Machine-learning estimates, not calculations

{"compound": "Pt2Si(101) [I4/mmm]/GeSe(100) [Pnma]", "method": "surrogate r2SCAN+rVV10", "remark": "this method failed a lab check: work of separation", "work per unit area to separate the interface into two free surfaces [J/m2]": 1.23}
{"compound": "P63/mmc Ta3AlC2(0001) on Pm-3m VIr3(111)", "method": "surrogate r2SCAN+rVV10", "work per unit area to separate the interface into two free surfaces [J/m2]": 5.98}
{"compound": "P63/mmc Os(0001) on Fm-3m K2O(111)", "method": "surrogate r2SCAN+rVV10", "remark": "this method failed a lab check: work of separation", "work per unit area to separate the interface into two free surfaces [J/m2]": 0.76}
{"compound": "FeNi3(100) [Pm-3m]/TaB2(10-12) [P6/mmm]", "method": "surrogate r2SCAN+rVV10", "work per unit area to separate the interface into two free surfaces [J/m2]": 4.11}
{"compound": "RbBr(100) [Fm-3m]/Lu2Ti2O7(100) [Fd-3m]", "method": "surrogate r2SCAN+rVV10", "work per unit area to separate the interface into two free surfaces [J/m2]": 0.68}
{"compound": "Ta3B2(110) [P4/mbm]/LaGa2(10-12) [P6/mmm]", "method": "surrogate r2SCAN+rVV10", "work per unit area to separate the interface into two free surfaces [J/m2]": 3.12}
{"compound": "Ti2AlN(0001) [P63/mmc]/RbTmO2(10-14) [R-3m]", "method": "surrogate r2SCAN+rVV10", "remark": "this method failed a lab check: work of separation", "work per unit area to separate the interface into two free surfaces [J/m2]": 1.82}
{"compound": "Cu6Sn5(100) [C2/c]/ScNi2(100) [Fd-3m]", "method": "surrogate r2SCAN+rVV10", "work per unit area to separate the interface into two free surfaces [J/m2]": 2.86}